| Compound | Space group | Functional | Unscreened plasma energy of free electrons [eV] |
|---|---|---|---|
| Ca2Ir2Si2B | Fmm2 | ML-r2SCAN | 3.04 |